Surrogate-model predictions

Al2O3 (C2/m), W migration by the interstitial mechanism, θ-phase, charge +1 | ML-predicted HSE06 | diffusion barrier: 0.92 eV
Si2N2O (Cmc21), migration of interstitial ruthenium, orthorhombic, charge +2 | estimated r2SCAN | energy barrier for diffusion (excluding formation): 0.86 eV
ZnTe (F-43m), 0 state of Si interstitial, zinc-blende | ML-r2SCAN | migration barrier: 0.56 eV
AlN (P63mc), Mn on interstitial sites [+1], wurtzite | ML-estimated HSE06 | migration barrier: 1.67 eV
GeO2 (P42/mnm), interstitial Mn diffusion, rutile, charge 0 | ML-estimated r2SCAN | diffusion barrier: 0.33 eV
C, C-site Zn with an adjacent C vacancy with charge +2, diamond-cubic | estimated r2SCAN | energy barrier for diffusion (excluding formation): 7.32 eV
Y2O3 (Ia-3), interstitial Cu atoms, q = +2, bixbyite | ML-predicted r2SCAN | rate-limiting migration barrier: 1.07 eV
SiGe (F-43m), +3 state of interstitial La atoms, ordered zinc-blende | estimated HSE06 | long-range migration barrier: 1.62 eV
CoSi2 (Fm-3m), ruthenium hopping via vacancies, fluorite-type, on Si's site, paired with a vacancy of Si | ML-predicted r2SCAN | long-range migration barrier: 2.02 eV
Ga2O3 (C2/m), Bi interstitial [+5], β-phase | ML-estimated HSE06 | activation energy for migration: 1.87 eV
ZrN (Fm-3m), vacancy-assisted Ag on N sites (with V_N), rock-salt | surrogate r2SCAN | migration barrier: 3.79 eV
zinc-blende ZnSe, Br atom at an interstitial site in charge state +3 | ML-r2SCAN | energy barrier for diffusion (excluding formation): 1.03 eV
Ge (Fd-3m), interstitial Pd diffusion, diamond-cubic, charge +2 | estimated r2SCAN | migration enthalpy: 0.44 eV
In2O3 (Ia-3), interstitial Ga diffusion, bixbyite, charge +3 | estimated HSE06 | diffusion barrier: 1.06 eV
SiC (P63mc), Ru migration by the interstitial mechanism, 4H, charge +4 | ML-estimated HSE06 | activation energy for migration: 3.22 eV
bcc W, substitutional Bi on the W sublattice diffusing with a W vacancy | estimated r2SCAN | migration enthalpy: 2.31 eV
HfO2, interstitial Ag atoms with charge +2, polar orthorhombic | ML-HSE06 | kinetic barrier to long-range diffusion: 1.73 eV
SnO2 (P42/mnm), migration of interstitial barium, rutile, charge +2 | ML-r2SCAN | migration barrier: 1.51 eV
LaAlO3 (R-3c), Co migration by the interstitial mechanism, rhombohedral, charge +3 | estimated r2SCAN | migration energy: 2.63 eV
CaF2 (Fm-3m), Zr migration by the interstitial mechanism, fluorite-type, charge 0 | surrogate r2SCAN | rate-limiting migration barrier: 1.25 eV
zinc-blende CdTe, +2 state of substitutional S on the Te sublattice diffusing with a Te vacancy | ML-HSE06 | rate-limiting migration barrier: 1.15 eV
ZnS (F-43m), interstitially diffusing Ge [+2], zinc-blende | estimated r2SCAN | diffusion barrier: 0.84 eV
Cu2O, Fe_int, q = +3, cuprite | ML-estimated r2SCAN | migration barrier: 0.54 eV
TiSi2, B(Ti) diffusing via V(Ti), C54 | ML-predicted r2SCAN | hopping barrier for long-range diffusion: 3.18 eV